# Learned estimates of DFT results for materials that may not exist (not simulated directly)

We ran ML-r²SCAN on the Al2AuPd8 (51-1) surface (C2/m) and found that its E_surf is 1.5 J/m2.
We ran ML-r²SCAN on crystalline AlYN2 on an a-ZrO2 substrate, with 7 interfacial O atoms per nm² (remark: a learned potential made the glass; this method failed a lab check) and found that its effective work function of the metal on the dielectric is 4.0 eV.
When Mg3Al on an a-ZrO2 substrate is calculated with ML-r²SCAN (remark: a learned potential made the glass), the rigid work of separation is 2.0 J/m2.
We ran ML-r²SCAN on LaNi2Sn3 (Cmcm) and found that its shear modulus is 45 GPa.